None of the values below was calculated or measured; each is a machine-learned estimate of what the named method would yield. Some random noise has been added.

For Nb(110) deposited over a sheet density of 2.6e14 Mn atoms per cm² on polar orthorhombic hafnia-type ZrO2(100) (remark: not checked against measurements), ML-r2SCAN gives the relaxed separation work (lower of the values for leaving the impurity on the film or on the substrate) as 1.9 J/m².
For Se occupying one Si site adjacent to In at a site normally held by Si in silicon, we find the ML-HSE06 pairing energy (isolated neutral defects minus neutral pair, positive if bound) to be about 2.06 eV.
Question: For the 1NN complex of a single Ag atom replacing Be with As at a site normally held by O in BeO (P63mc), what is the binding energy (drop in energy from two distant neutral defects to one neutral pair) in ML-HSE06? Answer: 2.0 eV.
The ML-r2SCAN interfacial segregation energy (energy at the preferred interface site, taking the semiconductor interior as zero) for a single Ag interstitial sitting between the TiGe2 film and the Ge(111) surface (remark: an idealized interface) is about -1.2 eV.
ML-HSE06 puts the pair binding energy (neutral charge states, negative if unbound) for a defect pair in germanium with substitutional Sr on the Ge site next to Li occupying one Ge site at 2.5 eV.
The predicted binding energy (cost of moving the two defects far apart, all species neutral) for the Bi_N substitutional defect in the first coordination shell of interstitial Zn in cubic BN, using ML-HSE06, is about -0.6 eV.
Based on ML-r2SCAN+rVV10, the film-substrate work of separation (including relaxation, with the impurity remaining on the surface where it is more stable) for the W(110)-on-TaN(110) (rock salt structure) interface carrying P at an areal density of 3.7 nm^-2 (remark: this method has passed no lab check, and failed one on pairs that react) is estimated at 3.18 J/m2.
In ML-r2SCAN+rVV10, the work of separation (relaxed separated slabs minus the joined interface, per unit area, with the impurity on its preferred side) associated with Nb(110) deposited over 4.6 atoms of C per square nanometre on LaScO3(010) (orthorhombic perovskite structure) (remark: this method failed a lab check: a work of adhesion's change between two substrates) is 3.1 J/m2.
The ML-HSE06 data give the total complex binding energy (summed formation energies of the neutral constituents minus that of the neutral cluster) for a dopant-vacancy complex of composition As3SbV in germanium as 6.22 eV.
Next is the TaV2/Si(110) interface with a single Nb interstitial (remark: an idealized interface), where ML-r2SCAN puts the interfacial dopant segregation energy at -2.91 eV.
The ML-r2SCAN value of the best-site segregation energy (interface minus semiconductor interior) for an interstitial Mn atom at the interface of SiGe(001) with an overlayer of Ni3Si (remark: an idealized interface) is about -2.4 eV.
At the ML-r2SCAN level, the segregation energy (best interface site versus semiconductor bulk, negative values favour pile-up) for a single Zr interstitial at the interface of Si(001) with an overlayer of amorphous TiO2 (remark: an idealized interface; a learned potential made the glass) is -3.2 eV.
Note on Cr(110)/LiTaO3(10-10) (lithium niobate structure) with S impurities at 9.2e14 cm⁻² between film and substrate (remark: not checked against measurements): relaxed work of separation (impurity left on the energetically preferred surface) with ML-r2SCAN is about 0.11 J/m2.
In this work, the pair binding strength (energy by which the neutral pair lies below its separate neutral constituents) for a defect pair in quartz-type GeO2 with the Ga-on-Ge substitution next to the Cl interstitial at the ML-HSE06 level is 2.92 eV.
With ML-r2SCAN, the segregation energy (best interface site versus semiconductor bulk, negative values favour pile-up) for a single Li interstitial at an interface site in the IrSn/Ge(001) stack (remark: an idealized interface) is -0.75 eV.
This section concerns the Zn monovacancy and In on the Zn sublattice on neighbouring sites in zinc-blende ZnTe, whose defect-pair binding energy (all species neutral, positive for attraction) in ML-HSE06 is about 1.7 eV.
The ML-r2SCAN segregation energy (negative when the best interface site is more stable than a site inside the semiconductor) for Cu at an interstitial site where Ti3Rh5 (relaxed from COD 1523696) meets Si(111) (remark: an idealized interface) is -0.9 eV.
